Read every value below as a machine-learned estimate of what the stated method would give, not as a calculation or measurement. Some random noise has been added.

For a system consisting of ScPO4(100) (zircon structure) covered first with Ti at an areal density of 5.3 nm^-2 and then with Mo(110) (remark: this method failed a lab check: a work of adhesion's change between two substrates), the surrogate r2SCAN+rVV10 work of separation is about 1.5 J/m2.
Modelling the nearest-neighbour configuration of a vacancy left by a missing Ga atom and one Mn atom in place of a host Ga atom in β-Ga2O3 (remark: all defects neutral) with surrogate HSE06, one finds that the pairwise binding energy is 2.3 eV.
The surrogate r2SCAN result for the relaxed separation work of the interface between In(101) and C49-type ZrSi2(001) containing C impurities at 1.1e15 cm⁻² (remark: not checked against measurements) is 0.52 J/m2.
The surrogate r2SCAN value of the interfacial work of separation (both surfaces relaxed, impurity retained by the one that binds it more strongly) for a layer of Nb(110) on a substrate of baddeleyite-type HfO2(-111) with an amount of N equivalent to 0.45 ML sandwiched between them (remark: not checked against measurements) is 1.25 J/m2.
We report the surrogate HSE06 complex binding energy (sum of the two neutral formation energies minus that of the neutral pair) for the Nb-on-Al substitution paired with an empty O lattice site at nearest-neighbour distance in α-Al2O3 as 1.8 eV.
If you need the segregation energy (dopant energy at the best interface site minus that inside the semiconductor) for Ga occupying one Si site at the Eu/Si(001) interface (remark: an idealized interface), surrogate r2SCAN gives -0.7 eV.
Density functional theory with surrogate r2SCAN puts the separation energy per unit area (after relaxation, impurity kept on the side that minimizes the energy) for the Cu(001)/rock salt-type ZrN(001) stack with 6.0 F atoms per square nanometre between the layers (remark: not checked against measurements) at about 0.5 J/m².
